Surrogate-model predictions

NbIr3 (100) [Pm-3m] deposited on Rh (110) [Fm-3m] | ML-r2SCAN+rVV10 | work of separation 5.4 J/m²
MgAu (100) [Pm-3m] deposited on Ir4Si5 (10-1) [P2_1/m] | ML-r2SCAN+rVV10 | work of separation 2.5 J/m²
PtSe2 (0001) [P-3m1] deposited on WS2 (0001) [P6_3/mmc] | ML-r2SCAN+rVV10 (remark: this method failed a lab check: work of separation) | work of separation 0.3 J/m²
Ru (0001) [P6_3/mmc] deposited on MgV2O6 (001) [C2/m] | ML-r2SCAN+rVV10 (remark: this method failed a lab check: work of separation) | work of separation 1.4 J/m²
TiRu (110) [Pm-3m] deposited on Cr2AlC (0001) [P6_3/mmc] | ML-r2SCAN+rVV10 | work of separation 5.5 J/m²
InTe (100) [Fm-3m] deposited on TlSe (211) [I4/mcm] | ML-r2SCAN+rVV10 (remark: this method failed a lab check: work of separation) | work of separation 0.5 J/m²
Cu2SiS3 (010) [Cc] deposited on HfO2 (100) [P4_2/nmc] | ML-r2SCAN+rVV10 | work of separation 1.6 J/m²
NdHg (100) [Pm-3m] deposited on ZrO2 (100) [P4_2/nmc] | ML-r2SCAN+rVV10 (remark: this method failed a lab check: work of separation) | work of separation 1.7 J/m²
Fm-3m PtSn2(110) on P4/mmm NbIr(110) | ML-r2SCAN+rVV10 | work of separation 3 J/m²
Pm-3m TiRu(111) on Fm-3m CoSi2(110) | ML-r2SCAN+rVV10 | work of separation 4.5 J/m²
CdSe (10-10) [P6_3mc] deposited on Sr4P2O (101) [I4/mmm] | ML-r2SCAN+rVV10 | work of separation 0.9 J/m²
CaTiO3 (010) [Pnma] deposited on NdSF (001) [P4/nmm] | ML-r2SCAN+rVV10 | work of separation 1.3 J/m²
Pa (110) [I4/mmm] deposited on BaTiO3 (100) [P4mm] | ML-r2SCAN+rVV10 (remark: this method failed a lab check: work of separation) | work of separation 3 J/m²
Ni2B (101) [I4/mcm] deposited on BaO (100) [Fm-3m] | ML-r2SCAN+rVV10 (remark: this method failed a lab check: work of separation) | work of separation 1.4 J/m²
C2/m Ni3Sn4(001) on Fm-3m PbSe(111) | ML-r2SCAN+rVV10 (remark: this method failed a lab check: work of separation) | work of separation 0.7 J/m²
Hf (10-11) [P6_3/mmc] deposited on YP (100) [Fm-3m] | ML-r2SCAN+rVV10 | work of separation 2.3 J/m²
Cd (0001) bonded to NaTaO3 (001) (orthorhombic perovskite structure) | ML-r2SCAN+rVV10 (remark: this method failed a lab check: a work of adhesion's change between two substrates) | work of separation 0.5 J/m²
Fm-3m InTe(111) on Pm-3m TiIr3(110) | ML-r2SCAN+rVV10 | work of separation 2.7 J/m²
P63/mmc Zr(10-11) on I4/mmm TiGa3(101) | ML-r2SCAN+rVV10 | work of separation 3.4 J/m²
Na2Se (110) [Fm-3m] deposited on CdCl2 (0001) [R-3m] | ML-r2SCAN+rVV10 | work of separation 0.2 J/m²
Ta4AlC3 (0001) [P6_3/mmc] deposited on Hf2Ge (112) [I4/mcm] | ML-r2SCAN+rVV10 | work of separation 4.3 J/m²
Nb2GaC (0001) [P6_3/mmc] deposited on Co2AlSi2 (0001) [P-3m1] | ML-r2SCAN+rVV10 | work of separation 4.3 J/m²
CuPd (110) bonded to GeO2 (0001) (quartz structure) | ML-r2SCAN+rVV10 (remark: this method failed a lab check: a work of adhesion's change between two substrates) | work of separation 0.6 J/m²
FePt (001) [P4/mmm] deposited on Nb2Se (100) [C2/m] | ML-r2SCAN+rVV10 | work of separation 3.4 J/m²
BaSe (100) [Fm-3m] deposited on RuGe (100) [P2_13] | ML-r2SCAN+rVV10 | work of separation 1.5 J/m²
Pm-3m ScPt3(100) on P-62m TaN(11-20) | ML-r2SCAN+rVV10 | work of separation 2.9 J/m²
Cu (111) [Fm-3m] deposited on 4H SiC (0001)A | ML-r2SCAN+rVV10 (remark: this method failed a lab check: work of separation) | work of separation 3.4 J/m²
LaCu2 (10-11) [P6/mmm] deposited on HfH2 (112) [I4/mmm] | ML-r2SCAN+rVV10 | work of separation 2 J/m²
Pm-3n Nb3Au(100) on Cmc21 MoP2(010) | ML-r2SCAN+rVV10 | work of separation 3.6 J/m²
Nb3Pt (110) [Pm-3n] deposited on Mn5Ge3 (10-10) [P6_3/mcm] | ML-r2SCAN+rVV10 | work of separation 3.9 J/m²
Cu3TaTe4 (110) [P-43m] deposited on CuAlTe2 (110) [I-42d] | ML-r2SCAN+rVV10 | work of separation 0.6 J/m²
Pm-3m TmTl(110) on P63/mmc Tm(0001) | ML-r2SCAN+rVV10 | work of separation 2.3 J/m²